Compound, Space group, System, Method, Remark, Result
amorphous As20Se46Si34, -, -, ML-r²SCAN+rVV10, a learned potential made the glass, density 3.49 g/cm³
Mo2RuSe4, P-1, chlorine on the selenium site (Cl_Se), ML-r²SCAN with HSE06 band edges, further charges may be stable, transition level above valence band (+1/0) 0.87 eV
GaAsO4·H2O, P-1, -, ML-DFT (r2SCAN), -, estimated band gap 3.93 eV
"crystalline TiAlN2/a-ZrO2 stack, with 2 O/nm² at the interface", -, -, ML-DFT (r2SCAN), a learned potential made the glass, unrelaxed work of separation 4.24 J/m²
SrV3S7, Pmmn, "(012) surface, from the bulk band edges", ML-r²SCAN+U, -, ionization energy 5.75 eV
cubic CoSi2(110)/tetragonal WO3(001) contact, -, -, ML-r²SCAN+rVV10 with HSE06 band edges, this method failed a lab check, electron barrier -0.76 eV
Ge4Pd2Rb, Fddd, "neutral missing palladium atom (v_Pd), in the palladium-rich limit", ML-DFT (r2SCAN), -, formation energy 1.80 eV
amorphous As10In19Se56Si15, -, -, ML-DFT (r2SCAN), a learned potential made the glass, static dielectric constant 12.3
Ga0.875Al0.125As/CdSe heterojunction on a (110) InP substrate, -, -, ML-HSE06 with spin–orbit coupling, this method failed a lab check, electron barrier from the first layer into the second -0.18 eV
Ga8O24V7Zn, P-3m1, -, ML-r²SCAN+U, -, mean electron effective mass 8.1 m_e
O5SSr6, C2/m, -, ML-r²SCAN+rVV10, without LO-TO splitting, highest zone-center phonon frequency 414 cm-1
In0.3125Al0.6875P/Al0.6875Ga0.3125As0.5625P0.4375 on GaAs(110), -, -, ML-HSE06 with spin–orbit coupling, this method failed a lab check, electron barrier from the first layer into the second 0.11 eV